# Output of a DFT surrogate for known or invented materials (not calculations)

With ML-r2SCAN+rVV10, we obtain for Ir(001) on Ta2C(01−11) (anti-CdI2 structure) (remark: this method failed a lab check) a work of adhesion W_ad (at most 2γ_metal) of 6 J/m².

With ML-r2SCAN+rVV10, we obtain for Bi (0001) on YF3 (111) (β-YF3 structure) (remark: this method failed a lab check) a work of adhesion W_ad (at most 2γ_metal) of 0.28 J/m².

Calculations on CuAu(101) on Na2O(111) (antifluorite structure) with ML-r2SCAN+rVV10 (remark: this method failed a lab check) yield a work of adhesion W_ad (at most 2γ_metal) of 0.6 J/m².

With ML-r2SCAN+rVV10, we obtain for Na (110) on Y2SiO5 (−111) (X2 oxyorthosilicate structure) (remark: this method failed a lab check) a work of adhesion W_ad (at most 2γ_metal) of 0.5 J/m².

Calculations on Mo (110) on Si-terminated RuSi (111) (caesium chloride structure) with ML-r2SCAN+rVV10 (remark: this method failed a lab check) yield a work of adhesion W_ad (at most 2γ_metal) of 4.3 J/m².

With ML-r2SCAN+rVV10, we obtain for RuAl (110) on Zr-terminated CaZrO3 (010) (orthorhombic perovskite structure) (remark: this method failed a lab check) a work of adhesion W_ad (at most 2γ_metal) of 1.6 J/m².

With ML-r2SCAN+rVV10, we obtain for Tl (0001) on PtCoO2 (11−20) (delafossite structure) (remark: this method failed a lab check) a work of adhesion W_ad (at most 2γ_metal) of 0.9 J/m².

Calculations on Cu (001) on ZrC (001) (rock salt structure) with ML-r2SCAN+rVV10 (remark: this method failed a lab check) yield a work of adhesion W_ad (at most 2γ_metal) of 2.5 J/m².

Calculations on K (110) on Hf-terminated SrHfO3 (010) (orthorhombic perovskite structure) with ML-r2SCAN+rVV10 (remark: this method failed a lab check) yield a work of adhesion W_ad (at most 2γ_metal) of 0.28 J/m².

With ML-r2SCAN+rVV10, we obtain for Be (0001) on V-terminated V2AlC (0001) (211 MAX structure) (remark: this method failed a lab check) a work of adhesion W_ad (at most 2γ_metal) of 4.0 J/m².

Calculations on Na (110) on Hf-terminated SrHfO3 (010) (orthorhombic perovskite structure) with ML-r2SCAN+rVV10 (remark: this method failed a lab check) yield a work of adhesion W_ad (at most 2γ_metal) of 0.5 J/m².

Calculations on Cu(001) on Ta2Si(112) (CuAl2 structure) with ML-r2SCAN+rVV10 (remark: this method failed a lab check) yield a work of adhesion W_ad (at most 2γ_metal) of 3.7 J/m².

Calculations on Pb (111) on CuAlO2 (01−12) (delafossite structure) with ML-r2SCAN+rVV10 (remark: this method failed a lab check) yield a work of adhesion W_ad (at most 2γ_metal) of 0.5 J/m².

Calculations on Tl (0001) on YF3 (001) (β-YF3 structure) with ML-r2SCAN+rVV10 (remark: this method failed a lab check) yield a work of adhesion W_ad (at most 2γ_metal) of 0.42 J/m².

Calculations on Ag (111) on AlN (11−20) (wurtzite structure) with ML-r2SCAN+rVV10 (remark: this method failed a lab check) yield a work of adhesion W_ad (at most 2γ_metal) of 1.2 J/m².

With ML-r2SCAN+rVV10, we obtain for Au (001) on B-terminated VB2 (0001) (aluminium diboride structure) (remark: this method failed a lab check) a work of adhesion W_ad (at most 2γ_metal) of 2.6 J/m².